Surrogate-model predictions

According to surrogate r2SCAN+rVV10, a VP (10-10) [P6_3/mmc]/Ni3Sn4 (001) [C2/m] junction has a work of separation of 1.8 J/m².
At the surrogate r2SCAN+rVV10 level, a TaAs (103) [I4_1md]/BaMoO3 (110) [Pm-3m] junction shows a work of separation of 1 J/m².
At the surrogate r2SCAN+rVV10 level, I4/m Hf5Te4(100) on F-43m TaRuSb(110) (remark: this method failed a lab check: work of separation) shows a work of separation of 2 J/m².
According to surrogate r2SCAN+rVV10, a SrRuO3 (010) [Pnma]/GdScO3 (100) [Pnma] junction (remark: this method failed a lab check: work of separation) has a work of separation of 2 J/m².